Approximate values: calculated results with some random noise added.

For the upper limit on E$_{mig}$ for 3D diffusion for Cl migration by the interstitial mechanism in ZrSiO4 (I41/amd, zircon-type, charge -1) (remark: In r2SCAN a form with the displaced host atom further from the guest, or the host further rearranged, lies up to 0.5 eV below the lowest compact form), the approximate r2SCAN value is 0.48 eV.
The approximate r²SCAN+rVV10 number for the work of separation per unit area of I4/mmm ZrH2(101) on Fm-3m Ni(100) is about 3.88 J m⁻².
In the approximate r2SCAN description of the Si$_{\mathrm{N}}$-Si$_{\mathrm{N}}$ associate in beta-silicon nitride, the trap level E$_t$ − E$_v$ (2−/0) is 4.09 eV.
Approximate r²SCAN with HSE06 band edges | a film of LaGe on Si (001) | p-SBH | about 0.8 eV
[approximate HSE06 + SOC] The conduction band offset ΔE$_c$ (positive if lower in GaP$_{0.625}$Sb$_{0.375}$) for GaPSb (Sb content 37.5%)/GeSn (Sn content 3.125%), (110) orientation, at the in-plane lattice constant of Ge (remark: this method failed a lab check: barrier for electrons) is about -0.43 eV.
For reference, the approximate HSE06 migration barrier in the (0 0 1) plane for Cr$_{\mathrm{i}}$ migration in rhombohedral yttrium oxyfluoride (charge state +3, unpaired electrons: 3) (remark: r2SCAN's barrier changed by +0.56 eV from the smaller supercell to the larger, so it may not be converged in the cell's size; In r2SCAN the search met a form with two or more host atoms on other elements' sites, 2.6 eV under the path's top) is 2.75 eV.
Next is the Ge$_{\mathrm{Si}}$-O$_{\mathrm{i}}$ associate in 4H-silicon carbide (P6$_3$mc, #186) (remark: at or just beyond a band edge in HSE06), where approximate HSE06 puts the trap level E$_t$ − E$_v$ (+/2+) at about -0.3 eV.
Result for a PdS$_2$/BiTeI heterobilayer, approximate r²SCAN+rVV10 with HSE06 band edges level, conduction band offset ΔE$_c$ (positive if lower in BiTeI): 0.7 eV.
The approximate r2SCAN functional places the peak energy of the highest guest-atom jump for migration of the Hf$_{\mathrm{Al}}$–v$_{\mathrm{Al}}$ pair in corundum alumina (charge state -2) at about 2.58 eV.
The approximate r²SCAN+rVV10 value of the unrelaxed work of adhesion for the ZrSiS–SnS monolayer interface is about 0.28 J m⁻².
Within the approximate PBE0 approximation, the E$_{bind}$ (> 0 is attractive) for (Mg$_{\mathrm{Hf}}$-Si$_{\mathrm{Hf}}$)$^{0}$ formed from Mg$_{\mathrm{Hf}}^{0}$ + Si$_{\mathrm{Hf}}^{0}$ for the Mg$_{\mathrm{Hf}}$-Si$_{\mathrm{Hf}}$ associate in monoclinic hafnium oxide (remark: the host may rearrange around Mg_Hf–Si_Hf(0)) takes the value 1.1 eV.
[approximate r²SCAN+rVV10 with HSE06 band edges] The conduction band offset ΔE$_c$ (positive if lower in WSeS) for a MoSeS/WSeS heterobilayer is about -0.49 eV.
Modelling N on O's site next to interstitial H in HfSiO4 (I41/amd) with approximate HSE06, one finds that the metastable trap depth E$_c$ − E$_t$ (4+/5+) is about 6.70 eV.
